the Pt(001)–andalusite-type Al2SiO5(101) interface was studied in ML-r2SCAN+rVV10 (remark: this method failed a lab check), where its interface separation energy equals 0.94 J/m2. Within ML-r2SCAN+rVV10, the Au(111)–CrB-type VB(111) interface (remark: this method failed a lab check) is found to have an interface separation energy of 2.87 J/m2. Re(0001) on SrO(001) (rock salt structure) was studied in ML-r2SCAN+rVV10 (remark: this method failed a lab check), where its interface separation energy equals 1.00 J/m2. Within ML-r2SCAN+rVV10, the Re(0001)–rutile-type RuO2(110) interface (remark: this method failed a lab check) is found to have an interface separation energy of 2.99 J/m2. the Cr(110)–matlockite-type BiOCl(001) interface was studied in ML-r2SCAN+rVV10 (remark: this method failed a lab check), where its interface separation energy equals 0.85 J/m2. the Pb(001)–scheelite-type HfGeO4(001) interface was studied in ML-r2SCAN+rVV10 (remark: this method failed a lab check), where its interface separation energy equals 0.34 J/m2. the Na(110)–tugarinovite-type MoO2(−101) interface was studied in ML-r2SCAN+rVV10 (remark: this method failed a lab check), where its interface separation energy equals 1.42 J/m2. the K(110)–TiAl-terminated antiperovskite-type Ti3AlC(111) interface was studied in ML-r2SCAN+rVV10 (remark: this method failed a lab check), where its interface separation energy equals 1.09 J/m2. the Nb(110)–B-terminated aluminium diboride-type NbB2(0001) interface was studied in ML-r2SCAN+rVV10 (remark: this method failed a lab check), where its interface separation energy equals 5.88 J/m2. Tl(0001) on C-ended MoC(0001) (tungsten carbide structure) was studied in ML-r2SCAN+rVV10 (remark: this method failed a lab check), where its interface separation energy equals 2.09 J/m2. Al(001) on Ta2C(01−11) (anti-CdI2 structure) was studied in ML-r2SCAN+rVV10 (remark: this method failed a lab check), where its interface separation energy equals 3.07 J/m2. the Cd(0001)–Sr-terminated orthorhombic perovskite-type SrHfO3(010) interface was studied in ML-r2SCAN+rVV10 (remark: this method failed a lab check), where its interface separation energy equals 0.66 J/m2.